According to ML-DFT-r2SCAN, a neutral O monovacancy in rhombohedral Ta3Fe5O12 (R3c) (O-rich) has a formation energy E_f of 4.9 eV.

According to ML-DFT-r2SCAN, a neutral Si monovacancy in tetragonal ZnEuSi (P4/nmm) (Si-rich) has a formation energy E_f of 2.0 eV.

According to ML-DFT-r2SCAN, a neutral Ca monovacancy in monoclinic Ga4Ir2Ca3 (C2/m) (Ca-rich) has a formation energy E_f of 2.6 eV.

At the ML-r2SCAN+rVV10 level, a neutral S monovacancy in orthorhombic GaYS3 (Cmc2_1) (S-rich) shows a formation energy E_f of 3.2 eV.

At the ML-r2SCAN+U level, a neutral O monovacancy in triclinic K6Ni9As8O32 (P-1) (O-rich) shows a formation energy E_f of 2.3 eV.

At the ML-r2SCAN+rVV10 level, a neutral S monovacancy in tetragonal ZnCdGeS4 (I-4) (S-rich) shows a formation energy E_f of 2.2 eV.

According to ML-DFT-r2SCAN, a neutral Sr monovacancy in tetragonal Pd3Sr (I4/mmm) (Sr-rich) has a formation energy E_f of 3.5 eV.

At the ML-DFT-r2SCAN level, a neutral N monovacancy in hexagonal InCa6N5 (P6_3/mcm) (N-rich) shows a formation energy E_f of 0.9 eV.

According to ML-DFT-r2SCAN, a neutral Ca monovacancy in tetragonal ordered Hg0.5Zn0.5CaO2 (I-4) (Ca-rich) has a formation energy E_f of 8.2 eV.

According to ML-r2SCAN+rVV10, a neutral Cu vacancy in Dy5Be2InCuSe11 (P-6m2) (Cu-rich) has a formation energy E_f of 0.1 eV.

According to ML-r2SCAN+U, a neutral Mn monovacancy in triclinic W3Mn5O20 (P1) (Mn-rich) has a formation energy E_f of 8.2 eV.

At the ML-r2SCAN+rVV10 level, a neutral S monovacancy in monoclinic InAsS4 (C2/m) (S-rich) shows a formation energy E_f of 0.5 eV.

According to ML-r2SCAN+rVV10, a neutral P monovacancy in monoclinic SnMgAsP (Cc) (P-rich) has a formation energy E_f of 2.3 eV.

According to ML-DFT-r2SCAN, a neutral Ru monovacancy in hexagonal Ir3Ru2Mg (P-6m2) (Ru-rich) has a formation energy E_f of 1.8 eV.

According to ML-DFT-r2SCAN, a neutral In vacancy in Sc3Ti3In16Ir7 (I-42d) (In-rich) has a formation energy E_f of 1.3 eV.

At the ML-DFT-r2SCAN level, a neutral vanadium monovacancy in tetragonal PdFe2V (P4/mmm) (V-rich) shows a formation energy E_f of 2.1 eV.

At the ML-DFT-r2SCAN level, a neutral Sn vacancy in Zr2CSn (P63/mmc) (Sn-rich) shows a formation energy E_f of 2.1 eV.

According to ML-DFT-r2SCAN, a neutral F vacancy in Zr6OF5 (C2/m) (F-rich) has a formation energy E_f of 4.8 eV.

At the ML-DFT-r2SCAN level, a neutral O vacancy in GaOsO4 (I41md) (O-rich) shows a formation energy E_f of 3.7 eV.

At the ML-DFT-r2SCAN level, a neutral V vacancy in LaVON2 (P1) (V-rich) shows a formation energy E_f of 6.8 eV.

According to ML-DFT-r2SCAN, a neutral S monovacancy in cubic SnS2 (Fd-3m) (S-rich) has a formation energy E_f of 2.1 eV.

At the ML-r2SCAN+U level, a neutral Mn monovacancy in tetragonal SrMn2O9P2 (P4/nmm) (Mn-rich) shows a formation energy E_f of 7.5 eV.

At the ML-DFT-r2SCAN level, a neutral Se vacancy in Sr2YBiSe5 (Cm) (Se-rich) shows a formation energy E_f of 2.6 eV.

According to ML-DFT-r2SCAN, a neutral O monovacancy in rhombohedral Al2Sr3O6 (R3c) (O-rich) has a formation energy E_f of 6.3 eV.